Neural-network predictions for materials that may not exist:

| formula | theory | remark | result |
|---|---|---|---|
| junction between In0.625Ga0.375As0.5625P0.4375 and In0.0625Al0.5625Ga0.375As0.75P0.25 (substrate: GaAs(001)) | ML-HSE06 with spin–orbit coupling | this method failed a lab check | E_v(In0.625Ga0.375As0.5625P0.4375) - E_v(In0.0625Al0.5625Ga0.375As0.75P0.25) 0.36 eV |
| junction between CdTe and Cd0.375Mg0.625Te (substrate: CdTe(110)) | ML-HSE06 with spin–orbit coupling | this method failed a lab check | E_v(CdTe) - E_v(Cd0.375Mg0.625Te) 0.40 eV |
| junction between GaSb and In0.8125Al0.1875As0.6875Sb0.3125 (substrate: InAs(001)) | ML-HSE06 with spin–orbit coupling | this method failed a lab check | E_v(GaSb) - E_v(In0.8125Al0.1875As0.6875Sb0.3125) 0.37 eV |
| In0.375Ga0.625As/AlAs0.875Sb0.125 on GaAs(001) | ML-HSE06 with spin–orbit coupling | this method failed a lab check | E_v(In0.375Ga0.625As) - E_v(AlAs0.875Sb0.125) 0.42 eV |
| junction between AlSb and In0.6875Al0.3125As0.8125Sb0.1875 (substrate: In0.25Al0.75Sb(001)) | ML-HSE06 with spin–orbit coupling | this method failed a lab check | E_v(AlSb) - E_v(In0.6875Al0.3125As0.8125Sb0.1875) 0.00 eV |
| Al0.375Ga0.625As0.5Sb0.5/ZnSe0.875Te0.125 on In0.375Ga0.625As(001) | ML-HSE06 with spin–orbit coupling | this method failed a lab check | E_v(Al0.375Ga0.625As0.5Sb0.5) - E_v(ZnSe0.875Te0.125) 0.99 eV |
| junction between Ge and GaAs0.125P0.625Sb0.25 (substrate: GaP(001)) | ML-HSE06 with spin–orbit coupling | this method failed a lab check | E_v(Ge) - E_v(GaAs0.125P0.625Sb0.25) 0.48 eV |
| junction between In0.8125Ga0.1875As and Al0.6875Ga0.3125Sb (substrate: InAs(001)) | ML-HSE06 with spin–orbit coupling | this method failed a lab check | E_v(In0.8125Ga0.1875As) - E_v(Al0.6875Ga0.3125Sb) -0.30 eV |